Predictions of a model fitted to DFT for possibly hypothetical materials.

an ML model of the study of adsorption in HSE06 (starting from r2SCAN's structures) predicts that the (010) surface of MgAl4In [Cmmm] has a hybrid-DFT (HSE06) adsorption energy for *F of -1.3 eV.